Surrogate-model predictions

estimated r²SCAN+rVV10 predicts that P63/mmc Pt2B(10-10) on Pnma LaYO3(110) (remark: this method failed a lab check: work of separation) has an interface separation energy of 1.6 J m-2. estimated r²SCAN+rVV10 predicts that SnF3(100) with a FeRh(110) overlayer (remark: this method failed a lab check: work of separation) has an interface separation energy of 0.6 J m-2. estimated r²SCAN+rVV10 gives Ta(110) with a ScRh3(111) overlayer an interface separation energy of 5.13 J m-2. estimated r²SCAN+rVV10 predicts that SbI3(0001) with a Ni2In3(0001) overlayer (remark: this method failed a lab check: work of separation) has an interface separation energy of 0.44 J m-2. estimated r²SCAN+rVV10 predicts that CdF2(111) with a TiSb2(101) overlayer (remark: this method failed a lab check: work of separation) has an interface separation energy of 1.09 J m-2. estimated r²SCAN+rVV10 gives KErTe2(10-14) with a TiRe(110) overlayer (remark: this method failed a lab check: work of separation) an interface separation energy of 1.69 J m-2. estimated r²SCAN+rVV10 predicts that HfB2(0001) with a TaNi3(001) overlayer has an interface separation energy of 5.36 J m-2. estimated r²SCAN+rVV10 predicts that a film of Be(0001) on Al-terminated AlB2(0001) (remark: this method has passed no lab check, and failed one on pairs that react) has a work of interfacial separation per unit area of 2.42 J m-2. estimated r²SCAN+rVV10 predicts that MoO3(100) with a Sr2PdO3(001) overlayer has an interface separation energy of 0.86 J m-2. estimated r²SCAN+rVV10 predicts that NiS(11-20) with a Pm(0001) overlayer has an interface separation energy of 3.52 J m-2. estimated r²SCAN+rVV10 predicts that Ta(100) with a NbO(100) overlayer has an interface separation energy of 4.02 J m-2. estimated r²SCAN+rVV10 predicts that ScAuSn(110) with a TiAl3(101) overlayer (remark: this method failed a lab check: work of separation) has an interface separation energy of 2.71 J m-2. estimated r²SCAN+rVV10 gives Cmcm BaPd(010) on Pnnm FeSe2(001) (remark: this method failed a lab check: work of separation) an interface separation energy of 1.29 J m-2. estimated r²SCAN+rVV10 predicts that a film of Tl(0001) on PtSi(111) (remark: this method has passed no lab check, and failed one on pairs that react) has a work of interfacial separation per unit area of 1.44 J m-2. estimated r²SCAN+rVV10 gives WS2(0001) with an YSi(111) overlayer (remark: this method failed a lab check: work of separation) an interface separation energy of 0.63 J m-2. estimated r²SCAN+rVV10 predicts that Pnma Ni2Si(100) on Fm-3m Co(100) has an interface separation energy of 4.13 J m-2.